Machine-learning estimates for possibly hypothetical materials.

* orthorhombic Fr2Li2HfTe4 (C222, orthorhombic): ML-HSE predicted energy band gap 2.64 eV
* monoclinic BiSc(SnF4)F6 (Cm, monoclinic): ML-HSE predicted energy band gap 6.28 eV
* Cr2Sn3HgS10 (P-1): ML-HSE predicted energy band gap 1.74 eV
* monoclinic Y4NiPb3O10 (P2_1/m, monoclinic): ML-HSE predicted energy band gap 2.89 eV
* MnCrPaO6 (P312): ML-HSE predicted energy band gap 2.49 eV
* ZrGa2Ge (Amm2): ML-HSE predicted energy band gap 0.00 eV
* triclinic GeTeO5 (P-1, triclinic): ML-HSE predicted energy band gap 3.42 eV
* MnZnIn (P4/nmm): ML-HSE predicted energy band gap 0.00 eV
* triclinic CaSc3TaN4 (P-1, triclinic): ML-HSE predicted energy band gap 0.00 eV
* tetragonal CuCeTe3 (P4_2/mcm, tetragonal): ML-HSE predicted energy band gap 0.00 eV
* Ga24HfSi5O48 (P2/m): ML-HSE predicted energy band gap 4.40 eV
* cubic LiTi2O4 (Fd-3m, cubic): ML-HSE predicted energy band gap 0.09 eV
* LiBi3S5 (P-1): ML-HSE predicted energy band gap 1.75 eV
* Ce3Be2Ge2BN9 (P4/mmm): ML-HSEsol predicted energy band gap 1.79 eV
* orthorhombic CaSrO2 (Pna2_1, orthorhombic): ML-G0W0 with spin-orbit coupling predicted energy band gap 5.19 eV
* CuAgS (Pnnm): ML-DD-RSH-CAM with spin-orbit coupling predicted energy band gap 1.46 eV
* triclinic CuB2S4O16 (P-1, triclinic): ML-HSE predicted energy band gap 4.41 eV
* rhombohedral MgMn(CO3)2 (R-3, rhombohedral): ML-HSE predicted energy band gap 5.77 eV
* triclinic Rb6TiFe3Cl15 (P-1, triclinic): ML-HSE predicted energy band gap 1.77 eV
* ZnMn3O4 (P-62c): ML-HSE predicted energy band gap 1.74 eV
* monoclinic MgNiRhO4 (P2_1, monoclinic): ML-HSE predicted energy band gap 0.85 eV
* tetragonal AgYbP2 (I-42d, tetragonal): ML-DD-RSH-CAM with spin-orbit coupling predicted energy band gap 0.43 eV
* Li2AgI3 (Cmc21): ML-HSE predicted energy band gap 4.28 eV
* SrTa2N4 (P21/c): ML-HSE predicted energy band gap 3.36 eV